Provenance: each value below was estimated by a machine-learned model emulating the named method, and none was calculated or measured. Some random noise has been added.

Within the ML-predicted r2SCAN approximation, the relaxed work of adhesion for Ni(111) bonded to matlockite-type LaOBr(001) with 0.73 ML of Cr in between (remark: not checked against measurements) takes the value 0.2 J/m².
According to ML-predicted r2SCAN+rVV10, the relaxed work of separation (impurity left on the energetically preferred surface) for GaN(10-10) (wurtzite structure) covered first with an amount of N equivalent to 0.19 ML and then with CuZn(110) (remark: this method failed its lab check) equals about 1.4 J/m².
For the interfacial work of separation (both surfaces relaxed, impurity retained by the one that binds it more strongly) for In(101) bonded to TeO2(101) (paratellurite structure) with an amount of H equivalent to 1.11 ML in between (remark: not checked against measurements), the ML-predicted r2SCAN value is 0.1 J/m².
ML-predicted r2SCAN+rVV10 predicts the work of separation (relaxed separated slabs minus the joined interface, per unit area, with the impurity on its preferred side) for a film of Ni(001) on SrF2(111) (fluorite structure) with 3/4 ML of C at the interface (remark: this method failed a lab check: a work of adhesion's change between two substrates) to be 0.5 J/m².
The work of separation (relaxed separated slabs minus the joined interface, per unit area, with the impurity on its preferred side) obtained with ML-predicted r2SCAN+rVV10 for the interface between Sn(100) and LiTaO3(11-20) (lithium niobate structure) containing Si impurities at 2.5e14 cm⁻² (remark: this method failed a lab check: a work of adhesion's change between two substrates) is 0.6 J/m².
Next is the Ag(001)/rock salt-type SrO(001) junction incorporating Cl at a coverage of 0.62 ML (remark: not checked against measurements), where ML-predicted r2SCAN puts the impurity-modified work of separation at 0.67 J/m².
With exchange and correlation described by ML-predicted r2SCAN+rVV10, the relaxed separation energy per unit area for an interface holding N impurities at 1.3e15 cm⁻² between W(110) and wurtzite-type ZnO(10-10) (remark: this method failed a lab check: a work of adhesion's change between two substrates) is 1.36 J/m2.
The ML-predicted r2SCAN+rVV10 data give the separation energy per unit area (after relaxation, impurity kept on the side that minimizes the energy) for CuAu(101) on V2C(110) (ζ-Fe2N structure) with 1.2e15 B atoms per square centimetre trapped beneath the film (remark: this method has passed no lab check, and failed one on pairs that react) as 3.07 J/m².
ML-predicted r2SCAN puts the work of separation after relaxation for CuZn(110) bonded to CoSi(110) (FeSi structure) with a sheet density of 1.0e15 P atoms per cm² in between (remark: not checked against measurements) at about 1.1 J/m².
Evaluating the interfacial work of separation for Au(111) in contact with rutile-type IrO2(110) across an interface containing 1.3e15 F atoms per square centimetre (remark: not checked against measurements) with ML-predicted r2SCAN gives 1.4 J/m2.
With the ML-predicted r2SCAN+rVV10 functional, the relaxed separation energy per unit area for the TiN(001)/Ti-ended 312 MAX-type Ti3AlC2(0001) junction incorporating 9.2 Mg atoms per square nanometre (remark: this method has passed no lab check, and failed one on pairs that react) works out to 1.76 J/m2.
